Output of a DFT surrogate for possibly hypothetical materials (not simulated directly)

crystal  symmetry  case  method  remark  result
TlCr4O12  C2  -  ML-r2SCAN+U  -  formation energy -1.56 eV/atom
Hg2TeS  R3m  (0001) surface  ML-r2SCAN+rVV10  -  surface energy 0.24 J/m2
Ra2Au2NiF12  P-1  -  ML-r2SCAN+U  -  shear modulus 17.1 GPa
amorphous La23.6Bi16.4O60  -  -  ML-r2SCAN+rVV10  a learned potential made the glass  density 7.01 g/cm³
Y2SiO5(001)/CuZn(110) interface  -  -  ML-r2SCAN+rVV10  this method failed a lab check  work of separation 0.93 J/m²
amorphous Al32.4Zr8.6O45.4N13.6  -  -  ML-r2SCAN with HSE06's shift  a learned potential made the glass; this method failed a lab check  estimated Tauc gap 4.26 eV
YCuS2(100)/SrO2(001)  -  -  ML-r2SCAN+rVV10 with HSE06 band edges  -  valence offset (film less substrate) 1.27 eV
monolayer HfS2 on Ti2CCl2  -  -  ML-r2SCAN+rVV10  -  unrelaxed work of separation 0.24 J/m²
(01-12)-oriented Zn5Co2Ni4Ir surface  R-3m  -  ML-r²SCAN  -  surface energy 1.84 J/m2
BaCaAl4Si4O16  P-3  -  ML-r2SCAN+rVV10  -  mean lattice thermal conductivity with one isotope of each element at 300 K by the Boltzmann equation in r2SCAN 4.5 W/(m K)
RuIn6Si  Imm2  -  ML-r2SCAN+rVV10  -  bulk modulus 68 GPa
monolayer Bi2Te3 on TiC(100)  -  -  ML-r2SCAN+rVV10  -  unrelaxed work of separation 0.43 J/m²
TaPH30C38O4  P4/nmm  H vacancy  ML-HSE06  further charges may be stable  transition level above valence band (0/-1) 2.91 eV
Pd  Fm-3m  dilute Mn solute  ML-r²SCAN  -  heat of solution from its element -1.64 eV
GaRu3B  Imm2  -  ML-r²SCAN  -  estimated band gap 0.00 eV
(110)-oriented Hf2Ta10TiNb9Sn4 surface  I4/mcm  -  ML-RPBE  -  adsorption energy of CH3 by RPBE -0.06 eV
Hf2Ti2Cu3AuS6O2  P1  -  ML-HSE06  -  estimated band gap 1.09 eV
CoAl3O6  R3  -  ML-r²SCAN  -  bulk modulus 266 GPa
(001)-oriented Sr2Y2NiTi3O12 surface  C2  -  ML-r²SCAN  -  ionization energy 4.45 eV
CsSrI3  P6_3/mmc  -  ML-r2SCAN and r2SCAN+rVV10  -  static dielectric constant 7.2
LaY3O6  Ia-3  interstitial Br  an ML model of the study of a defect (r2SCAN, against HSE06's band edges)  further charges may be stable  defect's formation energy in mid-gap, under the growth that favours it 3.85 eV
Ge(111)/ScAs interface  -  -  ML-r2SCAN with HSE06 band edges  this method failed a lab check  electron barrier 0.33 eV
CdGa4As4S  R3m  Mg on Ga's site  ML-HSE06  further charges may be stable  transition level above valence band (0/-1) 0.03 eV
Zn3Cu5Si3AgS12  P-43m  -  ML-r²SCAN  -  hole mass 1.43 m_e